Approximate values: calculated results with some random noise added.

Approximate r2SCAN+rVV10 with HSE06 band edges electron barrier for a Cr(100) [Im$\bar{3}$m]/CdBr$_2$(0001) [P6$_3$mc] [4H polytype] Schottky contact (remark: this method failed a lab check: a barrier's change between two metals on one substrate): 0.23 eV.
The value we adopt for the approximate r2SCAN with hybrid band edges electron barrier of amorphous Al0.5Ga0.5O0.91N0.39 on monolayer WS2 (remark: a learned potential made the glass; this method failed its lab check) is 0.78 eV.
Approximate r2SCAN+rVV10 with HSE06 band edges electron barrier for I41md NbAs(101) on P-3m1 HfSe2(0001) (remark: this method failed a lab check: a barrier's change between two metals on one substrate): 0.3 eV.
Within the approximate r2SCAN with hybrid band edges approximation, the electron barrier for amorphous Nb2O5 on AlGaAs2 (remark: a learned potential made the glass; this method failed its lab check) takes the value 0.06 eV.
With exchange and correlation described by approximate r2SCAN with HSE06 band edges, the electron barrier for the Si(111)–Ir$_2$Si interface, with Te segregated at the interface (remark: this method failed its lab check) is 0.37 eV.
Within approximate r2SCAN+rVV10 with HSE06 band edges, the electron barrier for ZrSiS/monolayer PtSe$_2$ (remark: this method failed a lab check: a barrier's change between two contacts, against spectra) comes to about 0.41 eV.
Within the approximate r2SCAN+rVV10 with HSE06 band edges approximation, the electron barrier for MgO(001) with a CuAu(101) overlayer takes the value about 4.3 eV.
Approximate r2SCAN with HSE06 band edges predicts the electron barrier for the AlSb(001)–AuGa$_2$ interface (remark: this method failed a lab check: a barrier's change between two contacts on one III–V crystal; this method failed a lab check: a barrier's change between two nitrides or other such compounds on Si or Ge) to be about 1.18 eV.
Using approximate r2SCAN+rVV10 with HSE06 band edges, we find that the electron barrier for a Mo$_2$C(101) [Pbcn]/ZrO$_2$(111) [Fm$\bar{3}$m] Schottky contact (remark: this method failed a lab check: a barrier's change between two metals on one substrate) is about 1.12 eV.
Density functional theory with approximate r2SCAN with HSE06 band edges puts the electron barrier for ZrCu5 on Si(111) (remark: this method failed its lab check) at 0.2 eV.
For MoRh3 on Ge(001) (remark: this method failed its lab check), the electron barrier expected from approximate r2SCAN with HSE06 band edges is 0.74 eV.
Estimated electron barrier for the Si(110)–V$_3$Ir interface (remark: this method failed its lab check) (approximate r2SCAN with HSE06 band edges): 0.43 eV.
The approximate r2SCAN+rVV10 with HSE06 band edges value of the electron barrier for a PtSn$_2$(111) [Fm$\bar{3}$m]/GaAs(111)B [F$\bar{4}$3m] Schottky contact (remark: this method failed a lab check: a barrier's change between two metals on one substrate) is about 1.20 eV.
Density functional theory with approximate r2SCAN+rVV10 with HSE06 band edges puts the electron barrier for LiYF$_4$(101) with a Ta(110) overlayer at 3.76 eV.
Next is the Si(110)–AuZn interface (remark: this method failed its lab check), where approximate r2SCAN with HSE06 band edges puts the electron barrier at about 1.01 eV.
Estimated electron barrier for Yb3Si5 on InGaAs2(001) (remark: this method failed a lab check: a barrier's change between two contacts on one III–V crystal; this method failed a lab check: a barrier's change between two nitrides or other such compounds on Si or Ge) (approximate r2SCAN with HSE06 band edges): about -0.17 eV.
Q: What is the approximate r2SCAN with hybrid band edges electron barrier for the interface between a-Y$_2$Zr$_2$O$_7$ and monolayer WSe$_2$ (remark: a learned potential made the glass; this method failed its lab check)? A: about 1.95 eV.
The table lists the approximate r2SCAN with hybrid band edges electron barrier for the interface between a-La$_{0.6}$Lu$_{0.4}$O$_{1.5}$ and monolayer MoS$_2$ (remark: a learned potential made the glass; this method failed its lab check) as about 3.7 eV.
